Estimated by a model fitted to DFT

crystal, method, remark, work of separation [J/m²]
P63/mmc Be(0001) on Pa-3 FeS2(100), ML-predicted r²SCAN+rVV10, this method failed a lab check: work of separation, 1.33
Pm-3m YbIn(100) on Pm-3m PdCu3(110), ML-predicted r²SCAN+rVV10, -, 3.16
Pmmn RuB2(110) on Pm-3n V3Ge(110), ML-predicted r²SCAN+rVV10, -, 5.37
LiTl(100)/WB₂(0001) interface, ML-predicted r²SCAN+rVV10, -, 2.53
TaSi₂(0001)/CaZn₂As₂(0001) interface, ML-predicted r²SCAN+rVV10, this method failed a lab check: work of separation, 1.63
CuZn(110)/FeB-structured TiB(101), ML-predicted r²SCAN+rVV10, "this method has passed no lab check, and failed one on pairs that react", 3.02
ZrGe(110)/SrZnF₄(001) interface, ML-predicted r²SCAN+rVV10, this method failed a lab check: work of separation, 1.03
Y₃Ge₅(001)/Sr₃P₄(100) interface, ML-predicted r²SCAN+rVV10, this method failed a lab check: work of separation, 1.71
CdCl₂(0001)/BaS₃(101) interface, ML-predicted r²SCAN+rVV10, -, 0.26
Ti(0001)/TaN-terminated TaN(11−21) (ε-TaN type), ML-predicted r²SCAN+rVV10, "this method has passed no lab check, and failed one on pairs that react", 4.34
LaSe(100)/MgBe₂N₂(0001) interface, ML-predicted r²SCAN+rVV10, this method failed a lab check: work of separation, 0.52
NiSi₂(111)/YPd₃(111) interface, ML-predicted r²SCAN+rVV10, -, 2.94
P63mc BeO(0001)A on R-3 CaSnO3(0001), ML-predicted r²SCAN+rVV10, -, 2.71
Fm-3m Ca(110) on I-42d CuGaS2(101), ML-predicted r²SCAN+rVV10, this method failed a lab check: work of separation, 2.23
P63/mmc Mg(0001) on Cmce BaSiN2(010), ML-predicted r²SCAN+rVV10, this method failed a lab check: work of separation, 0.32
Pnma CoB(001) on Pn-3m Cu2O(111), ML-predicted r²SCAN+rVV10, this method failed a lab check: work of separation, 2.88